Estimated by a model fitted to DFT

{"formula": "cubic Ir (110) grown on orthorhombic TiSi (001)", "xc": "ML-estimated r²SCAN+rVV10", "ideal work of separation (W_sep) [J/m²]": 4.71}
{"formula": "Co (0001) on a NbN (001) substrate", "xc": "ML-estimated r²SCAN+rVV10", "remark": "this method has passed no lab check, and failed one on pairs that react", "separation work [J/m²]": 3.07}
{"formula": "Hf(0001) on BaSO4(100) (baryte structure)", "xc": "ML-estimated r²SCAN+rVV10", "remark": "this method failed a lab check: a work of adhesion's change between two substrates", "separation work [J/m²]": 1.15}
{"formula": "R-3m LiRhO2(0001) on R-3 Ba2BiSbO6(10-11)", "xc": "ML-estimated r²SCAN+rVV10", "ideal work of separation (W_sep) [J/m²]": 1.5}
{"formula": "I41/amd Mo2N(100) on Pm-3m YPd3(100)", "xc": "ML-estimated r²SCAN+rVV10", "ideal work of separation (W_sep) [J/m²]": 3.82}
{"formula": "R-3 MgPdF6(01-12) on P21/m HfSe3(001)", "xc": "ML-estimated r²SCAN+rVV10", "ideal work of separation (W_sep) [J/m²]": 0.31}
{"formula": "orthorhombic BiF3 (100) grown on cubic SrO (100)", "xc": "ML-estimated r²SCAN+rVV10", "ideal work of separation (W_sep) [J/m²]": 0.86}
{"formula": "bcc Ta (110) grown on monoclinic Y2SiO5 (20-1)", "xc": "ML-estimated r²SCAN+rVV10", "remark": "this method failed a lab check: work of separation", "ideal work of separation (W_sep) [J/m²]": 1.75}
{"formula": "α-Pt2Si (100) grown on TaN (11-20) (P-6m2)", "xc": "ML-estimated r²SCAN+rVV10", "ideal work of separation (W_sep) [J/m²]": 3.18}
{"formula": "Cr (110) on a LaGaO3 (010) substrate", "xc": "ML-estimated r²SCAN+rVV10", "remark": "this method failed a lab check: a work of adhesion's change between two substrates", "separation work [J/m²]": 2.99}
{"formula": "tetragonal MoO2 (100) grown on trigonal Ti3O (10-10)", "xc": "ML-estimated r²SCAN+rVV10", "ideal work of separation (W_sep) [J/m²]": 3.38}
{"formula": "CoAl (110) on a Ni2B (112) substrate", "xc": "ML-estimated r²SCAN+rVV10", "remark": "this method has passed no lab check, and failed one on pairs that react", "separation work [J/m²]": 3.97}